Values estimated by a neural network for real and hypothetical materials

| Compound | Symmetry | Theory | Static ε$_{r}$ |
|---|---|---|---|
| CdCoP$_{2}$O$_{7}$ | P321, no. 150 | ML-r²SCAN+U and HSE06 | 8.7 |
| Cu$_{2}$CdSiSe$_{3}$S | Cm, no. 8 | ML-r2SCAN | 10.7 |
| Sr$_{5}$CuIr$_{4}$O$_{18}$ | P1, no. 1 | ML-r2SCAN | 18.6 |
| Ce3CuSnMoS9 | P42mc | ML-r²SCAN and r²SCAN+rVV10 | 17.3 |
| NiCo$_{5}$O$_{12}$ | P$\bar{1}$, no. 2 | ML-r²SCAN+U+rVV10 and HSE06 | 12.2 |
| Ca$_{3}$NbON$_{3}$ | R3m, no. 160 | ML-r2SCAN | 15.2 |
| SrSn(FeO$_{3}$)$_{2}$ | R$\bar{3}$, no. 148 | ML-r²SCANh | 12.4 |
| Rb5Se2Cl | I4/mcm | ML-r²SCAN and r²SCAN+rVV10 | 7.4 |
| La$_{5}$Fe$_{3}$Au$_{2}$O$_{15}$ | P6$_{3}$/mmc, no. 194 | ML-r²SCAN+U and HSE06 | 20.8 |
| BaLaNb9O25 | I222 | ML-r2SCAN | 63.4 |
| BiCo$_{4}$O$_{8}$ | C2/m, no. 12 | ML-r²SCAN+U, with HSE06's ε∞ | 14.0 |
| Ag$_{3}$AsS$_{4}$ | I$\bar{4}$2m, no. 121 | ML-r2SCAN | 11.3 |
| BaEr$_{14}$Mg$_{2}$Al$_{23}$N$_{39}$ | Pmn2$_{1}$, no. 31 | ML-r2SCAN | 15.1 |
| CsMgF3 | P63/mmc | ML-r²SCAN and r²SCAN+rVV10 | 6.23 |
| MgTi(PO$_{4}$)$_{2}$ | C2/m, no. 12 | ML-r2SCAN | 13.0 |
| Li$_{2}$HgGeTe$_{4}$ | I$\bar{4}$2m, no. 121 | ML-r²SCAN and HSE06 | 11.8 |
| BaO$_{2}$ | C2/c, no. 15 | ML-r2SCAN | 14.2 |
| BaFe$_{2}$(P$_{2}$O$_{7}$)$_{2}$ | P$\bar{1}$, no. 2 | ML-r²SCAN+U and HSE06 | 9.2 |
| Zn$_{3}$Po$_{2}$Ge$_{3}$O$_{13}$ | Cm, no. 8 | ML-r²SCAN+U and HSE06 | 15.1 |
| Ra$_{3}$ZnNiO$_{5}$ | P4/nmm, no. 129 | ML-r²SCAN+U, with HSE06's ε∞ | 20.9 |
| La2HAsO2 | Pna21 | ML-r2SCAN | 21.4 |
| Ca$_{3}$Si$_{2}$Br$_{4}$ | P2$_{1}$/c, no. 14 | ML-r2SCAN | 9.2 |
| Sc$_{2}$Ti$_{2}$CoCu$_{2}$O$_{10}$ | P2$_{1}$/c, no. 14 | ML-r²SCAN+U and HSE06 | 26.7 |
| C5H11ClN4O | P21 | ML-r2SCAN | 4.15 |